According to ML-RPBE, the (010) surface of Sr3Ir3Zn (space group Cmcm) has an adsorption energy of H by RPBE of -0.6 eV.
At the ML-r²SCAN+rVV10 with HSE06 band edges level, Fm-3m LaP(100) on C2/m AlNbO4(001) shows a valence offset (film less substrate) of 4.3 eV.
At the ML-r²SCAN+rVV10 with HSE06 band edges level, Fm-3m PbTe(100) on Pnnm RuAs2(001), fit 3 shows a valence offset (film less substrate) of -0.1 eV.
At the ML-r²SCAN+rVV10 with HSE06 band edges level, R-3 NiTiO3(0001) on P63mc CdSe(0001)B, fit 2 shows a valence offset (film less substrate) of -1.1 eV.
According to ML-r²SCAN+rVV10 with HSE06 band edges, ML GaS supported on Cu₃Au(111) (remark: this method failed a lab check) has an electron barrier of 0.6 eV.
At the ML-r²SCAN+rVV10 level, the neutral indium vacancy (VIn) in In₆AsP₅ (space group P31m, trigonal) (In-rich) shows a defect formation energy of 4.3 eV.
At the ML-r²SCAN+U level, Ra3Fe2GeO8 (space group P4/mmm) shows a predicted band gap of 1.8 eV.
At the ML-r²SCAN+rVV10 level, the PtAuBi₂ (011̄1) surface (space group P3̄m1, trigonal) shows a surface energy of 0.8 J/m².
At the ML-HSEsol level, antifluorite K₂S (remark: without LO-TO splitting) shows a top optical phonon of 172 cm⁻¹.
At the ML-hybrid DFT (HSE06) level, amorphous S64Y36 oxynitride with 16% N (remark: a learned potential made the glass) shows a predicted gap with tail states of 4.7 eV.
At the ML-G0W0 with spin-orbit coupling level, ordered Na₁.₅Li₁.₅BiSe₁.₅S₁.₅ (space group R3̄, rhombohedral) shows a predicted band gap of 2.4 eV.
According to ML-DD-RSH-CAM, a boron self-interstitial (Bᵢ) in Pb₆B₁₀O₂₁ (space group P1̄, triclinic) (remark: further charges may be stable) has a transition level above valence band (0/-1) of 4.4 eV.
According to ML-r²SCAN+rVV10, In₅Ga₃SiTe₁₀ (space group I4̄, tetragonal) has a mean electron mass of 0.3 electron masses.
According to ML-DFT (r2SCAN), the (110) surface of Sc5PtAl4 (space group P4/mmm) has a work function of 3.8 eV.
According to ML-r²SCAN+rVV10 with HSE06 band edges, CoAl(110) on BaSO4(001) (baryte structure) has an electron barrier of 4.0 eV.
At the ML-DFT (r2SCAN) level, Mg₂Ga (space group P6̄2c, hexagonal) shows a plasma frequency of 4.3 eV.
At the ML-r²SCAN+rVV10 with HSE06 band edges level, cubic PbTe(100)/orthorhombic PtF₄(010) shows a valence offset (film less substrate) of 2.2 eV.
At the ML-DFT (r2SCAN) level, CsNaTcF₆ (space group P3̄1c, trigonal) shows an energy of formation of -2.8 eV per atom.
At the ML-r²SCAN+rVV10 level, NaSmSe₂ (space group R3̄m, rhombohedral) shows a hole mass of 0.9 m_e.
According to ML-DFT (r2SCAN), the Ti₄CrFe₃ (312) surface (space group P4/mmm, tetragonal) has a surface energy of 2.7 J/m².
According to an ML model of a dielectric-dependent hybrid + spin-orbit coupling, the NaTaO₃/KNbO₃ heterojunction, coherently strained to (001)-oriented Ba₀.₅Pb₀.₅TiO₃ (remark: this method failed a lab check) has a hole barrier from the first layer into the second of -0.2 eV.
According to ML-r²SCAN+rVV10, CuCa(OH)3Cl (space group P312) has a bulk modulus of 50 GPa.
At the ML-r²SCAN+rVV10 level, amorphous As₅₇B₁₈Te₂₅ (remark: a learned potential made the glass) shows a density of 4.8 g/cm³.
According to ML-r²SCAN with hybrid band edges, a film of a-Sm₂Si₂O₇ on GaN (remark: a learned potential made the glass; this method failed a lab check; 4f levels left out) has an electron barrier of 2.7 eV.